ML-r²SCAN gives non-crystalline 63ZrO₂-37SiO₂ (mol%) (remark: a learned potential made the glass) a static dielectric constant of 14.0.

ML-r²SCAN gives amorphous Te74Lu26 oxynitride with 29% N (remark: a learned potential made the glass) a static dielectric constant of 18.1.

ML-r²SCAN gives non-crystalline 64SnO₂-36GeO₂ (mol%) (remark: a learned potential made the glass) a static dielectric constant of 12.4.

ML-r²SCAN gives amorphous Sb16S47Se18Te19 (remark: a learned potential made the glass) a static dielectric constant of 17.7.

ML-r²SCAN predicts that non-crystalline Sb₄₇Se₃₂Te₂₁ (remark: a learned potential made the glass) has a static dielectric constant of 39.0.

ML-r²SCAN predicts that non-crystalline 72.6HfO₂-20.4Al₂O₃-7La₂O₃ (mol%) (remark: a learned potential made the glass) has a static dielectric constant of 16.8.

ML-r²SCAN predicts that non-crystalline Hf₀.₆₂Si₀.₂₄Mg₀.₀₈Ba₀.₀₆O₀.₇₄₄N₀.₇₄₄ (remark: a learned potential made the glass) has a static dielectric constant of 18.0.

ML-r²SCAN gives non-crystalline 92.5SiO₂-7.5Nb₂O₅ (mol%) (remark: a learned potential made the glass) a static dielectric constant of 4.67.

ML-r²SCAN predicts that amorphous Hf85Si15 oxide (remark: a learned potential made the glass) has a static dielectric constant of 16.2.

ML-r²SCAN gives non-crystalline 29Ga₂O₃·23.7In₂O₃·47.3SnO₂ (remark: a learned potential made the glass) a static dielectric constant of 14.2.

ML-r²SCAN gives non-crystalline 71.8HfO₂-17.6Al₂O₃-10.6ZrO₂ (mol%) (remark: a learned potential made the glass) a static dielectric constant of 16.7.

ML-r²SCAN predicts that non-crystalline 44.2ZrO₂-33.1HfO₂-13.5In₂O₃-9.2B₂O₃ (mol%) (remark: a learned potential made the glass) has a static dielectric constant of 18.0.

ML-r²SCAN predicts that amorphous In19S21Se60 (remark: a learned potential made the glass) has a static dielectric constant of 13.1.

ML-r²SCAN gives non-crystalline Si₉₀C₃N₇ (ρ = 2.336 g/cm³) (remark: a learned potential made the glass) a static dielectric constant of 17.0.

ML-r²SCAN gives non-crystalline 82.2HfO₂-11.1Al₂O₃-6.7CaO (mol%) (remark: a learned potential made the glass) a static dielectric constant of 16.8.

ML-r²SCAN gives amorphous Ta81Mo11La8 oxide (remark: a learned potential made the glass) a static dielectric constant of 19.2.

ML-r²SCAN predicts that non-crystalline Y₀.₄₈Al₀.₃₁La₀.₂₁O₀.₇₅N₀.₅ (remark: a learned potential made the glass) has a static dielectric constant of 19.6.

ML-r²SCAN predicts that non-crystalline 59ZnO-41SiO₂ (mol%) (remark: a learned potential made the glass) has a static dielectric constant of 8.3.

ML-r²SCAN predicts that non-crystalline 43.9Al₂O₃-56.1PbO (mol%) (remark: a learned potential made the glass) has a static dielectric constant of 13.0.

ML-r²SCAN gives non-crystalline 39Bi₂O₃-36Ta₂O₅-25Nb₂O₅ (mol%) (remark: a learned potential made the glass) a static dielectric constant of 25.0.

ML-r²SCAN gives non-crystalline 46In₂O₃-27.7MgO-26.3SnO₂ (mol%) (remark: a learned potential made the glass) a static dielectric constant of 15.0.

ML-r²SCAN gives non-crystalline 75.4Al₂O₃-24.6ZrO₂ (mol%) (remark: a learned potential made the glass) a static dielectric constant of 10.5.

ML-r²SCAN gives non-crystalline 60In₂O₃-40B₂O₃ (mol%) (remark: a learned potential made the glass) a static dielectric constant of 11.7.

ML-r²SCAN gives non-crystalline Si₀.₆₆La₀.₂₆Hf₀.₀₈O₁.₀₉₆N₀.₅₁₆ (remark: a learned potential made the glass) a static dielectric constant of 12.2.

ML-r²SCAN predicts that non-crystalline Sr₀.₅₁Zr₀.₄₉O₀.₅₈₂N₀.₆₀₅ (remark: a learned potential made the glass) has a static dielectric constant of 18.5.

ML-r²SCAN predicts that non-crystalline 69.3ZnO-8.5In₂O₃-17ZrO₂-5.1Ga₂O₃ (mol%) (remark: a learned potential made the glass) has a static dielectric constant of 15.3.

ML-r²SCAN gives non-crystalline 77GeO₂-20TiO₂-3WO₃ (mol%) (remark: a learned potential made the glass) a static dielectric constant of 7.18.

ML-r²SCAN gives non-crystalline H₂₉B₂₇N₂₈Y₁₆ (ρ = 1.978 g/cm³) (remark: a learned potential made the glass) a static dielectric constant of 10.1.

ML-r²SCAN predicts that amorphous Al42La32Y19Hf7 oxide (remark: a learned potential made the glass) has a static dielectric constant of 16.8.

ML-r²SCAN gives non-crystalline 55P₂O₅-45TiO₂ (mol%) (remark: a learned potential made the glass) a static dielectric constant of 9.2.

ML-r²SCAN gives amorphous Ti80Ta20 oxide (remark: a learned potential made the glass) a static dielectric constant of 28.7.

ML-r²SCAN predicts that non-crystalline La₀.₉₂Zr₀.₀₈O₀.₈₆₉N₀.₄₄₈ (remark: a learned potential made the glass) has a static dielectric constant of 28.0.